Surrogate-model predictions

BeTe(110) covered by NbIr₃(100)
functional: surrogate r2SCAN+rVV10
remark: this method failed a lab check: work of separation
work of separation: 2.68 J/m²

Sm(0001) covered by NiSb(101̄1)
functional: surrogate r2SCAN+rVV10
work of separation: 3.04 J/m²

I4/mmm WSi2(001) on P-6m2 TaN(10-10)
functional: surrogate r2SCAN+rVV10
work of separation: 2.09 J/m²

BaTiF₆(011̄2) covered by NiAl(110)
functional: surrogate r2SCAN+rVV10
remark: this method failed a lab check: work of separation
work of separation: 0.59 J/m²

Fm-3m TiC(100) on C2/m Nb2Se(100)
functional: surrogate r2SCAN+rVV10
work of separation: 1.95 J/m²

cubic CuI(110) covered by IrAs₃(110)
functional: surrogate r2SCAN+rVV10
work of separation: 0.95 J/m²

P41212 TeO2(101) on Fm-3m NaBr(100)
functional: surrogate r2SCAN+rVV10
work of separation: 0.28 J/m²

Fd-3m YPt2(100) on R-3m B13C2(01-12)
functional: surrogate r2SCAN+rVV10
work of separation: 4.15 J/m²

TaC(100) covered by LaGa₂(0001)
functional: surrogate r2SCAN+rVV10
work of separation: 1.93 J/m²

ZnGeAs₂(100) covered by YPt₃(100)
functional: surrogate r2SCAN+rVV10
remark: this method failed a lab check: work of separation
work of separation: 2.86 J/m²

Pm-3m RuAl(110) on C2/m Zn2V2O7(110)
functional: surrogate r2SCAN+rVV10
remark: this method failed a lab check: work of separation
work of separation: 1.64 J/m²

YGe₃(001) covered by Mo(110)
functional: surrogate r2SCAN+rVV10
work of separation: 3.44 J/m²

tetragonal ZrO₂(101) covered by Bi₂Ir₂O₇(111)
functional: surrogate r2SCAN+rVV10
remark: this method failed a lab check: work of separation
work of separation: 2.43 J/m²

P6/mmm NbB2(0001) on Fd-3m Si(110)
functional: surrogate r2SCAN+rVV10
remark: this method failed a lab check: work of separation
work of separation: 4.26 J/m²

Pt₂B(101̄0) covered by Ni₃Ge(110)
functional: surrogate r2SCAN+rVV10
work of separation: 4.08 J/m²

Y₂S₃(101̄) covered by Al(110)
functional: surrogate r2SCAN+rVV10
remark: this method failed a lab check: work of separation
work of separation: 0.65 J/m²

Ca₂Nb₂O₇(110) covered by ZrS(001)
functional: surrogate r2SCAN+rVV10
remark: this method failed a lab check: work of separation
work of separation: 0.83 J/m²

R-3m RbSmS2(0001) on Fm-3m NaBr(100)
functional: surrogate r2SCAN+rVV10
work of separation: 0.17 J/m²

cubic ZrO₂(111) covered by ZrSi₂(001)
functional: surrogate r2SCAN+rVV10
remark: this method failed a lab check: work of separation
work of separation: 1.2 J/m²

MgH₂(100) covered by YCrO₃(001)
functional: surrogate r2SCAN+rVV10
work of separation: 1.99 J/m²

P63/mmc Os(0001) on Fm-3m Co2MnSi(211)
functional: surrogate r2SCAN+rVV10
work of separation: 4.82 J/m²

P4/mmm TiAl(101) on P4mm BaTiO3(100)
functional: surrogate r2SCAN+rVV10
remark: this method failed a lab check: work of separation
work of separation: 2.24 J/m²

HfS₃(001) covered by YBO₃(100)
functional: surrogate r2SCAN+rVV10
work of separation: 0.46 J/m²

Ca₃BiN(100) covered by Mo(100)
functional: surrogate r2SCAN+rVV10
remark: this method failed a lab check: work of separation
work of separation: 1.69 J/m²